## Ba₃Hf₄Ta₄O₂₁ (Cmcm)
ML-optB86b-vdW results
formation energy: -3.35 eV per atom

## Ca₂Au₃Zn₄Ga (P4̄m2), (100) slab
ML-r2SCAN meta-GGA results
work function: 3.83 eV